Values estimated by a neural network for known or invented materials (not simulated directly).

With ML-r2SCAN, we obtain for Ge5Si11 (space group Cm) an effective mass of a hole (m*<sub>h</sub>) of 0.294 m_e.